{"formula": "film of tetragonal Ti5Te4(110) on hexagonal Ru(10-11), coincidence cell 3", "xc": "ML-r2SCAN+rVV10", "work function difference (Ti5Te4 minus Ru) [eV]": -1.27}
{"formula": "barium strontium gadolinium chloride (Ba3SrGd2Cl14)", "sg": "No. 14", "case": "(001) surface plane, from the bulk band edges", "xc": "ML-r2SCAN+rVV10", "electron affinity χ [eV]": 3.10}